Neither calculated nor measured, every value below is a machine-learned model's estimate of what the named method would find. Some random noise has been added.

For reference, the surrogate r2SCAN segregation energy (dopant energy at the best interface site minus that inside the semiconductor) for C on the Si sublattice sitting between the Pd (fcc) film and the Si(001) surface (remark: an idealized interface) is -0.63 eV.
For substitutional Fe on the Ge site and Li substituting for Ge side by side in SiGe, surrogate HSE06 gives the defect binding energy (pair and separate parts all uncharged, positive means bound) as about 1.01 eV.
Surrogate r2SCAN predicts the best-site segregation energy (interface minus semiconductor interior) for Au at an interstitial site at the interface between amorphous Ba0.8La0.2O1.1 and Si(001) (remark: an idealized interface; a learned potential made the glass) to be -2.63 eV.
For reference, the surrogate r2SCAN+rVV10 work of separation for Al3Sc(111) bonded to Zr-ended ZrB2(0001) (aluminium diboride structure) with H at an areal density of 12.4 nm^-2 in between (remark: this method has passed no lab check, and failed one on pairs that react) is 1.6 J/m2.
If surrogate r2SCAN is used for As on a host lattice site at the interface between WGe2 and Ge(111) (remark: an idealized interface), the resulting bulk-to-interface segregation energy is about -1.2 eV.
Turning to the Rh(001)/MgGa2O4(001) (spinel structure) stack with B at 2/3 monolayer coverage between the layers (remark: not checked against measurements), the surrogate r2SCAN film-substrate work of separation (including relaxation, with the impurity remaining on the surface where it is more stable) amounts to 1.3 J/m².
We report the surrogate HSE06 neutral-pair binding energy (positive when the pair is more stable than its separate neutral parts) for the Ta interstitial paired with an extra Li atom between lattice sites at nearest-neighbour distance in β-Si3N4 as 0.98 eV.
Turning to an interface holding 10.3 N atoms per square nanometre between W(110) and V-ended A15-type V3Si(001) (remark: not checked against measurements), the surrogate r2SCAN work of separation (relaxed, with the impurity staying on whichever surface gives the lower energy) amounts to 3.7 J/m2.
